## ScBa$_3$Al$_4$O$_{12}$ in P$\bar{1}$
ML-HSE06 hybrid DFT results
estimated bandgap: 1.78 eV

## Sc$_5$Ge$_4$ in Pnma, (210) surface
ML-GGA-PBEsol results
vacuum work function: 3.80 eV

## a-Ta-Zr-O (cation ratio Ta:Zr = 97:3)
ML-r²SCAN+rVV10 results
remark: a learned potential made the glass
formation energy per atom: -3.04 eV/atom

## amorphous In68W32 oxide
ML-r2SCAN meta-GGA results
remark: a learned potential made the glass
DC dielectric constant: 15.4

## SmHgAlTiO$_6$ in C2/c
ML-r²SCANh results
remark: without LO-TO splitting
highest phonon wavenumber at q = 0 (without LO–TO splitting): 797 cm⁻¹

## AgNO3 in Pbca
ML-r2SCAN meta-GGA results
formation enthalpy: -0.31 eV/atom

## Y3TaO7 in C2221, Ti on Y's site
an ML model of the study of a defect (r²SCAN, against HSE06's band edges) results
remark: further charges may be stable
ΔH$_f$ of the defect at E$_F$ = E$_{VBM}$ + E$_g$/2 in its most favorable growth limit: 0.06 eV

## BiOCl in P4/ncc
ML-r²SCAN+rVV10 results
CBM effective mass: 0.38 m_e

## Y$_{10}$Ga$_2$Sn$_3$Ge$_8$ in R3, germanium–yttrium anti-site defect pair, charge: 0
ML-r2SCAN meta-GGA results
antisite pair formation energy (nearby sites): 3.38 eV

## amorphous SiO2/HfO2 with an oxide layer of 75% Dy and 25% Gd
ML-r2SCAN meta-GGA results
remark: a learned potential made the glass; this method failed a lab check; the HfO2 is largely crystalline
threshold voltage shift: -0.401 V

## La$_2$ThSe$_5$ in Pnma
ML-r²SCAN+rVV10 results
remark: without LO-TO splitting
highest phonon wavenumber at q = 0 (without LO–TO splitting): 205 cm⁻¹

## CrNi in Pmma, (001) surface
ML-r2SCAN meta-GGA results
vacuum work function: 4.78 eV